ML estimates for possibly hypothetical materials:

a-CaO/single-layer MoSe2 insulator-semiconductor interface by ML-r2SCAN with hybrid band edges (remark: a learned potential made the glass; this method failed a lab check) → conduction-edge offset (CaO relative to MoSe2) 2.62 eV
a-Ba2Ga2O5/single-layer WS2 insulator-semiconductor interface by ML-r2SCAN with hybrid band edges (remark: a learned potential made the glass; this method failed a lab check) → conduction-edge offset (Ba2Ga2O5 relative to WS2) 2.51 eV